Surrogate-model predictions for known or invented materials.

Crystal  Method  Remark  Formation energy [eV/atom]
amorphous Ni92Y8 oxynitride with 28% N  ML-r2SCAN+rVV10  a learned potential made the glass  -0.99
B5Co3Fe92 metallic glass  ML-DFT (r2SCAN)  a learned potential made the glass  0.11
a-Se82Te18  ML-r2SCAN+rVV10  a learned potential made the glass  0.10
a-C54N12Zr34 (ρ = 2.093 g/cm³)  ML-r2SCAN+rVV10  a learned potential made the glass  -0.46